Machine-learning estimates, not calculations

R-3c LaAlO3(11-20) on Pnma LaCrO3(001)
functional: ML-predicted r²SCAN+rVV10
work of separation: 3.59 J/m²

hexagonal TaB2 (0001) on double perovskite Ca3WO6 (010)
functional: ML-predicted r²SCAN+rVV10
remark: this method failed a lab check: work of separation
work of separation: 2.41 J/m²

fluorite-type NiSi2 (111) on trigonal Ho2O2Se (0001)
functional: ML-predicted r²SCAN+rVV10
remark: this method failed a lab check: work of separation
work of separation: 2.01 J/m²

tetragonal WSi2 (001) on orthorhombic Co2Si (001)
functional: ML-predicted r²SCAN+rVV10
work of separation: 4.13 J/m²